ML-r²SCAN predicts that LaNaHf2N4 in Cmcm (at 300 K) has an isotopically pure lattice thermal conductivity of 4.7 W/(m K). ML-r2SCAN+rVV10 gives the monoclinic Cu3Be2O5 (20-1) surface in C2 a surface energy of 1.23 J/m2. ML-r2SCAN+rVV10 gives amorphous B71Ta29 oxide (remark: a learned potential made the glass) a density of 4.11 g/cm³. ML-DD-r2SCANH with spin-orbit coupling predicts that orthorhombic ordered Zn0.25Cd0.75S in Imma has a predicted band gap of 2.08 eV. ML-r2SCAN+rVV10 predicts that monoclinic Tb2Te2O in C2/m has a mean electron mass of 0.57 m_e. ML-r²SCAN gives orthorhombic Ca2Cu4In3 in Cmce a predicted band gap of 0.00 eV. ML-r2SCAN on a learned potential's paths predicts that Ga migration by the interstitial mechanism in HfGa2 in Fddd (path: the easiest) has a migration barrier of 0.18 eV. ML-r²SCAN predicts that tetragonal Zr4PdIn3 in P4/mmm has a plasma frequency of 4.10 eV. an ML model of a dielectric-dependent hybrid with spin–orbit coupling gives a CaZrO3/KTaO3 heterostructure, strained to LaAl0.5Ga0.5O3 (001) (remark: this method failed a lab check) a hole barrier from the first layer into the second of -0.02 eV. ML-r2SCAN+rVV10 predicts that a CaHBr (001)/Na3P (0001) junction (remark: this method failed a lab check) has a work of separation of 0.19 J/m². ML-r²SCAN predicts that YBiCu2O2S2 in P4mm has a shear modulus of 40.5 GPa. ML-r²SCAN gives the orthorhombic K4Zn3Se5 (111) surface in Pnma an ionization energy of 3.89 eV. ML-r2SCAN+U gives triclinic Y2Fe3RhC2O13 in P1 a mean electron mass of 13.9 m_e. ML-HSE gives a F-on-O substitution in orthorhombic Y2O3 in Pnma (remark: further charges may be stable) a transition level above valence band (+1/0) of 4.32 eV. ML-r²SCAN predicts that a dilute Ga solute in Ir in P63/mmc has a heat of solution from its element of -0.45 eV. ML-r²SCAN predicts that ZnNi on amorphous ZrO2 with 7 O/nm² between them (remark: a learned potential made the glass) has a unrelaxed work of separation of 3.20 J/m².